Machine-learning estimates, not calculations

ML-predicted HSE06 gives Sr on La's site next to interstitial Li in hexagonal La2O3 (space group P-3m1) (remark: shallow levels aren't counted) a (0/+) thermodynamic transition level below the conduction band edge of 4.85 eV.